Learned estimates of DFT results for real and hypothetical materials (not calculations).

Calculations on Ho2Ga11Co3Ni in #63 with ML-DFT (r2SCAN) (remark: 4f levels left out) yield a predicted energy gap of 0.00 eV. Calculations on Y3Ga5Al6 in #59 with ML-DFT (r2SCAN) yield a predicted energy gap of 0.00 eV. With ML-r2SCAN+U, we obtain for Dy2Al3FeBi2O12 in #161 (remark: 4f levels left out) a predicted energy gap of 2.71 eV. Calculations on LaCr6GaGe5 in #6 with ML-DFT (r2SCAN) yield a predicted energy gap of 0.00 eV.